Estimated by a model fitted to DFT

When N on Si's site next to Pd on Si's site in diamond cubic Si (space group Fd-3m) is calculated with estimated HSE06 (remark: shallow levels aren't counted), the transition level above valence band (0/-1) is 0.62 eV.